Calculated results with some random noise added

The C_O-Mg_Hf pair in HfO2 (Pca21) was studied in approximate HSE06, where its +1/-1 level relative to the VBM equals 3.74 eV.
Within approximate HSE06, interstitial In in charge state +3 in Al2O3 (corundum) is found to have a long-range migration barrier (in all three dimensions) of 2.88 eV.
Within approximate HSE06, F at a site normally held by C in the first coordination shell of a single O interstitial in 4H-SiC is found to have a binding energy at E_F = the conduction band's bottom of 3.96 eV.